Estimated by a model fitted to DFT

crystal & space group & case & functional & remark & result \\
\hline
zinc-blende GaAs & F-43m & F interstitial with Zn occupying one Ga site as its nearest neighbour & ML-estimated HSE06 & - & binding energy (positive if they attract) (between neutral defects) 0.77 eV \\
germanium & - & N on Ge's site next to interstitial Li & ML-HSE06 & - & binding energy at E_F = the conduction band's bottom 0.98 eV \\
β-Ga2O3 & - & Ti on Ga's site next to interstitial Cl & estimated HSE06 & - & binding energy (positive if they attract) (between neutral defects) 0.77 eV \\
HfSiO4 & I41/amd & interstitial H atom adjacent to Cl at an interstitial site & surrogate HSE06 & shallow levels aren't counted & ε(+3/+2) − E_V 0.04 eV \\